Machine-learning estimates, not calculations

hexagonal Pt2B(0001) grown on hexagonal Os(0001) was studied in estimated r2SCAN+rVV10, where its interface separation energy equals 4.25 J m⁻².
cubic Li2S(111) grown on hexagonal MoS2(0001) was studied in estimated r2SCAN+rVV10, where its interface separation energy equals 0.28 J m⁻².